Surrogate-model predictions for real and hypothetical materials (not first-principles results):

| Compound | Symmetry | System | Theory | Remark | Result |
|---|---|---|---|---|---|
| Sc₄SO₃ | Pm-3m, No. 221 | - | ML-r2SCAN | - | B/G ratio 1.9 |
| KBa₂LaF₈ | I-4m2, No. 119 | - | ML-r2SCAN | - | hole density-of-states effective mass 16 m_e |
| Pr2O2S | P-3m1 | at 300 K | ML-r2SCAN | - | frequency ω at which the normalized cumulative κL reaches 90% 132 cm^-1 |
| SrYAgO₃ | P2₁/m, No. 11 | - | ML-r2SCAN | - | Fröhlich α (electrons) 2.3 |
| V₉O₂₂ | P2₁, No. 4 | - | ML-r²SCAN+U | - | magnetisation μ0M 0.02 T |
| LuBi7Sb8O32 | C2 | - | ML-r2SCAN | - | predicted V(∂Eg^dir/∂V) -3.9 eV |
| Ba2CaScTiCu4 | Aea2 | - | ML-r2SCAN | - | real relative permittivity (n² − k²) at 633 nm -4 |
| Sc₄RhN₂ | Cmcm, No. 63 | - | ML-r2SCAN | - | C66 95 GPa |
| TiIrZn₁₁ | C2/m, No. 12 | - | ML-r2SCAN | - | reflectance at 650 nm 57 % |
| Sr₃AlO | Pm-3m, No. 221 | - | ML-r2SCAN | - | density of states at the Fermi energy 0.53 per eV per atom |
| CsMnAt3 | Pm-3m | - | ML-r²SCAN+U and HSE06 | - | optical polarizability 28 Å³ per formula unit |
| Y2NbPt7P3 | I-4m2 | - | ML-r2SCAN | - | imaginary dielectric function ε2 (interband only) at 0.75 eV 28 |
| CaAgAsO₄ | Pnma, No. 62 | As vacancy (V_As), at the allowed chemical potentials that minimize its formation energy | ML-r²SCAN with HSE06 band edges | further charges may be stable | energy of formation for net charge +1 with the electron chemical potential at the VBM 4.3 eV |
| Sr₂Ag₂IrS₅ | C2/m, No. 12 | - | ML-r2SCAN | - | C12 41 GPa |
| Ba2GaTe4 | P21/c | - | ML-r²SCAN+rVV10 | - | bulk modulus (K) 28 GPa |
| CuFeTaO₄F₂ | Pna2₁, No. 33 | at T = 300 K | ML-r²SCAN+U | - | polycrystalline lattice thermal conductivity (100 nm grain size) 3.0 W/m-K |